Q: What does ML-r2SCAN+rVV10 give for MoP (10-11) on top of Mg (0001) (remark: this method failed a lab check)?
A: The work of separation per unit area is 2.29 J m-2.

Q: What does ML-HSE06 give for melt-quenched amorphous Si0.71Ta0.29OxNy (N/(N+O) = 0.12) (remark: a learned potential made the glass)?
A: The estimated band gap including tail states is 3.89 eV.

Task: estimate the ML-r2SCAN result for HfYNi8C2 [P6/mmm].
Answer: E_form -0.30 eV/atom

Q: What does ML-HSE06 with spin–orbit coupling give for the Cd0.875Zn0.125S/Al0.3125Ga0.6875As0.625Sb0.375 heterojunction, strained to InP (001) (remark: this method failed a lab check)?
A: The valence-band edge of Zn0.125Cd0.875S above that of Al0.3125Ga0.6875As0.625Sb0.375 is -1.61 eV.

Q: What does ML-r2SCAN give for amorphous SiO2/HfO2 with an oxide layer of 50% Ce and 50% Bi (remark: a learned potential made the glass; this method failed a lab check; the HfO2 is largely crystalline)?
A: The threshold voltage shift ΔVth is -0.594 V.

Task: estimate the ML-r2SCAN result for a-SiO2/a-HfO2 (oxide layer: 75% Y + 25% Th) (remark: a learned potential made the glass; this method failed a lab check; the HfO2 is largely crystalline).
Answer: threshold voltage shift ΔVth -0.380 V

Task: estimate the ML-r2SCAN+rVV10 result for BeAl4P4Se [P4/nbm].
Answer: estimated energy gap 1.68 eV

Q: What does ML-HSE06 give for O substituting for N (O_N) in CuSCN [R3m] (remark: further charges may be stable)?
A: The acceptor level (0/-) above Ev is 1.52 eV.

Q: What does ML-r2SCAN on a learned potential's paths give for O migration by the interstitial mechanism in Rb2AmO3 [C2/m] (path: the easiest)?
A: The E_mig is 0.79 eV.

Q: What does ML-r2SCAN+rVV10 give for Cs2MgI2Cl2 [I4/mmm]?
A: The shear modulus of elasticity is 8.6 GPa.

Task: estimate the ML-r2SCAN+rVV10 with HSE06 band edges result for the GaN (10−10)/CoAl (110) interface.
Answer: electron barrier height 1.34 eV

Q: What does ML-r2SCAN give for the (101) face of SrAg6As2 [P4/mmm]?
A: The vacuum work function is 4.01 eV.

Task: estimate the ML-r2SCAN result for PuOs2 [P-1].
Answer: plasma energy ħω_p 2.33 eV

Task: estimate the ML-r2SCAN+rVV10 result for KCsIn2Cl8 [I41/a].
Answer: average electron effective mass 0.62 m_0

Q: What does ML-r2SCAN+U, with HSE06's ε∞ give for BaHo2NiO5 [Immm]?
A: The total (electronic + ionic) dielectric constant is 21.8.

Task: estimate the ML-r2SCAN with HSE06 band edges result for K on Rb's site in RbKLiAlF6 [R-3m] (in the growth that favours it most) (remark: further charges may be stable).
Answer: formation energy (EF = Eg/2) -0.23 eV

Q: What does ML-r2SCAN give for the (010) face of Hf3Ni2Ga6 [Pmmn]?
A: The surface energy γ is 1.69 J m-2.

Q: What does ML-r2SCAN+rVV10 give for two-layer MnSc2S4 (bulk space group 160) (remark: this method failed a lab check)?
A: The separation energy per unit area is 0.321 J m-2.

Q: What does ML-r2SCAN give for the (310) face of Ti2CuMg2 [P4/mbm]?
A: The vacuum work function is 3.73 eV.

Q: What does ML-r2SCAN+U and HSE06 give for NiMn(SeO4)2 [P-3m1]?
A: The high-frequency dielectric constant is 3.11.

Q: What does ML-r2SCAN give for ThHg2Sn [I4/mmm]?
A: The incompressibility is 74 GPa.

Task: estimate the ML-r2SCAN result for TlVO3 [P-1].
Answer: shear modulus of elasticity 11.3 GPa

Task: estimate the ML-r2SCANh result for RbPa2AgO6 [Pna21] (remark: without LO-TO splitting).
Answer: highest Γ-point phonon frequency 761 1/cm

Task: estimate the ML-r2SCAN on a learned potential's paths result for diffusion of interstitial P in Sc4As2PSe [P2/m] (path: the easiest).
Answer: E_mig 0.92 eV

Task: estimate the ML-r2SCAN result for amorphous SiO2/HfO2 with a dipole layer of Mo oxide (remark: a learned potential made the glass; this method failed a lab check; the HfO2 is largely crystalline).
Answer: threshold voltage shift ΔVth -0.245 V

Q: What does ML-r2SCAN give for a-SiO2/a-HfO2 (oxide layer: 75% Lu + 25% Sc) (remark: a learned potential made the glass; this method failed a lab check; the HfO2 is largely crystalline)?
A: The threshold voltage shift ΔVth is -0.216 V.

Q: What does an ML model of a dielectric-dependent hybrid with spin–orbit coupling give for the Pb0.5Sr0.5HfO3/Sr0.5Ba0.5HfO3 heterojunction, strained to KNbO3 (001) (remark: this method failed a lab check)?
A: The conduction-band edge of Ba0.5Sr0.5HfO3 above that of Sr0.5Pb0.5HfO3 is 0.92 eV.

Q: What does ML-r2SCAN give for SrCuPuSe3 [Cmcm]?
A: The estimated energy gap is 0.31 eV.

Q: What does ML-r2SCAN with HSE06 band edges give for Na on Bi's site in NaLi2YBi2 [P-3m1] (remark: further charges may be stable)?
A: The acceptor level (0/-) above Ev is 0.12 eV.

Task: estimate the ML-r2SCAN result for Na2Co3Ag2B2Pt3 [P6/mmm].
Answer: shear modulus of elasticity 45.8 GPa

Q: What does ML-r2SCAN+rVV10 with HSE06 band edges give for a film of AlSb (110) on RbNdS2 (0001) (remark: 4f levels left out)?
A: The valence-band edge of AlSb above that of RbNdS2 is -0.63 eV.

Q: What does ML-r2SCAN give for SmRuGe [I4/mmm]?
A: The incompressibility is 95 GPa.